Learned estimates of DFT results for real and hypothetical materials

Calculations on Sr₃ThO₅ (No. 62) with ML-r²SCAN yield an estimated band gap of 3.97 eV.

With an ML model of the study of a defect (r2SCAN, against HSE06's band edges), we obtain for F in an interstitial position in ordered Sn₀.₂₅Ge₀.₅Si₀.₂₅ (No. 122) (remark: further charges may be stable) a defect's formation energy in mid-gap, under the growth that favours it of 1.58 eV.